Machine-learning estimates, not calculations

ML-r2SCAN+rVV10 gives Cmcm NiB(111) on I4/mmm HfH2(112) a work per unit area to separate the interface into two free surfaces of 2.87 J/m².